* NiV5 [Immm]: ML-r2SCAN meta-GGA single-crystal elastic constant C12 150 GPa
* La6P2S6Ta3Te3 [I4/mcm]: ML-r2SCAN+rVV10 single-crystal elastic constant C12 50 GPa
* Ba3Sr12TaIr2 [P-4m2]: ML-r2SCAN meta-GGA single-crystal elastic constant C12 9 GPa
* Bi4Ca2Cu2Se17Te2 [P3m1]: ML-r2SCAN+rVV10 single-crystal elastic constant C12 28 GPa
* BaGd3O [Pm-3m]: ML-r2SCAN meta-GGA single-crystal elastic constant C12 29 GPa
* As8Sc3Y5 [Pmm2]: ML-r2SCAN meta-GGA single-crystal elastic constant C12 39 GPa
* Y7V3Co2AsRu9 [Pmmm]: ML-r2SCAN meta-GGA single-crystal elastic constant C12 100 GPa
* Y4MgTl3O12 [P-1]: ML-r2SCAN meta-GGA single-crystal elastic constant C12 112 GPa
* O9Ti4U2 [Cc]: ML-r2SCAN+U single-crystal elastic constant C12 119 GPa
* Au3Sc2Zn [P4mm]: ML-r2SCAN meta-GGA single-crystal elastic constant C12 112 GPa
* molybdenum monoboride (MoB) [Cmcm]: ML-r2SCAN meta-GGA single-crystal elastic constant C12 198 GPa
* Cr2Pd9Si [P-42m]: ML-r2SCAN meta-GGA single-crystal elastic constant C12 153 GPa
* Co3IrMg2O14Ti2 [C2/c]: ML-r2SCAN meta-GGA single-crystal elastic constant C12 114 GPa
* EuFrI3 [Pnma]: ML-r2SCAN+rVV10 single-crystal elastic constant C12 10 GPa
* BaPd4Ag8 [I4/mmm]: ML-r2SCAN meta-GGA single-crystal elastic constant C12 62 GPa
* Ge7Ni2O18S2Zr2 [P2_1]: ML-r2SCAN meta-GGA single-crystal elastic constant C12 44 GPa
* Al16V3Ni3Sb2 [P3]: ML-r2SCAN meta-GGA single-crystal elastic constant C12 59 GPa
* Cu2Mg5Ni5Zn3Zr5 [F-43m]: ML-r2SCAN meta-GGA single-crystal elastic constant C12 82 GPa
* AgAl2Pt2Ru [P-3m1]: ML-r2SCAN meta-GGA single-crystal elastic constant C12 154 GPa
* AuCuPd3 [Cmcm]: ML-r2SCAN meta-GGA single-crystal elastic constant C12 157 GPa
* HMnO9V2W2 [P2_1/m]: ML-r2SCAN+U single-crystal elastic constant C12 99 GPa
* Au4Ca2K [I4/mmm]: ML-r2SCAN meta-GGA single-crystal elastic constant C12 45 GPa
* Sc4UH18C4O12 [P-1]: ML-r2SCAN meta-GGA single-crystal elastic constant C12 26 GPa
* Bi2MgO6Si [R3]: ML-r2SCAN meta-GGA single-crystal elastic constant C12 107 GPa
* Nb4RuS8 [P6_3/mmc]: ML-r2SCAN meta-GGA single-crystal elastic constant C12 59 GPa
* ErPtBi [P-62m]: ML-r2SCAN meta-GGA single-crystal elastic constant C12 87 GPa
* Sr2MnIr3Ge4 [P-4m2]: ML-r2SCAN meta-GGA single-crystal elastic constant C12 74 GPa
* TlTi4S8 [F-43m]: ML-r2SCAN meta-GGA single-crystal elastic constant C12 30 GPa
* Ba9Bi4Ca6Ni8 [C2/m]: ML-r2SCAN+rVV10 single-crystal elastic constant C12 18 GPa
* Al3CuN2 [R-3m]: ML-r2SCAN meta-GGA single-crystal elastic constant C12 98 GPa
* Ca2Sn3 [Fdd2]: ML-r2SCAN meta-GGA single-crystal elastic constant C12 28 GPa
* CRbRu2Zn2 [P4/mmm]: ML-r2SCAN meta-GGA single-crystal elastic constant C12 58 GPa